Estimates from a network trained on simulations for known or invented materials (not simulated directly)

When Zr₅Si₃ on BAs(110) is calculated with ML-DFT (r2SCAN), the interface energy E_int is 0.56 J m⁻².

When V₃B₂ on 6H-SiC(0001) is calculated with ML-DFT (r2SCAN), the interface energy E_int is 2.70 J m⁻².

We ran ML-DFT (r2SCAN) on Pd₅In₃ on Si(110) and found that its interface energy E_int is 0.30 J m⁻².

When Mo₃Si on In₂AsP(110) is calculated with ML-DFT (r2SCAN), the interface energy E_int is 1.45 J m⁻².

We ran ML-DFT (r2SCAN) on Ca on c-BN(110) and found that its interface energy E_int is 2.40 J m⁻².

We ran ML-DFT (r2SCAN) on Hf₅Sn₃ on AlP(001) and found that its interface energy E_int is 0.42 J m⁻².

When Sn on ZnSe(110) is calculated with ML-DFT (r2SCAN), the interface energy E_int is 0.45 J m⁻².

We ran ML-DFT (r2SCAN) on TiGe₂ on c-BN(001) and found that its interface energy E_int is 2.89 J m⁻².

We ran ML-DFT (r2SCAN) on HfPd3 on AlGaAs2(110) and found that its interface energy E_int is 1.10 J m⁻².

We ran ML-DFT (r2SCAN) on La₂Ni₃ on 3C-SiC(100) and found that its interface energy E_int is 1.00 J m⁻².

When ZrPd3 on GaP(001) is calculated with ML-DFT (r2SCAN), the interface energy E_int is 1.03 J m⁻².

When AuIn₂ on InP(110) is calculated with ML-DFT (r2SCAN), the interface energy E_int is 0.74 J m⁻².

When Fe₃Si on BP(001) is calculated with ML-DFT (r2SCAN), the interface energy E_int is 2.33 J m⁻².

When BaSi₆ on CdZnTe₂(110) is calculated with ML-DFT (r2SCAN), the interface energy E_int is -0.64 J m⁻².

We ran ML-DFT (r2SCAN) on Co₂B on c-BN(001) and found that its interface energy E_int is 4.44 J m⁻².

We ran ML-DFT (r2SCAN) on PtSn₂ on GaAs(110) and found that its interface energy E_int is 0.82 J m⁻².

We ran ML-DFT (r2SCAN) on TiCu₂Al on N-terminated diamond(100) and found that its interface energy E_int is 1.99 J m⁻².

We ran ML-DFT (r2SCAN) on NiSb₂ on Si(100), with segregated Al and found that its interface energy E_int is 0.67 J m⁻².

When Ni2B on β-Ga2O3(001) is calculated with ML-DFT (r2SCAN), the interface energy E_int is 1.86 J m⁻².

We ran ML-DFT (r2SCAN) on Sr5Si3 on 4H-SiC(000-1) and found that its interface energy E_int is 1.60 J m⁻².

When IrO₂ on AlAs(001) is calculated with ML-DFT (r2SCAN), the interface energy E_int is -4.68 J m⁻².

When EuSi₂ on Si(111), with segregated Sn is calculated with ML-DFT (r2SCAN), the interface energy E_int is 0.68 J m⁻².

When RuB₂ on 4H-SiC(0001) is calculated with ML-DFT (r2SCAN), the interface energy E_int is 1.77 J m⁻².

We ran ML-DFT (r2SCAN) on TiCr2 on ZnO(10-10) and found that its interface energy E_int is -1.01 J m⁻².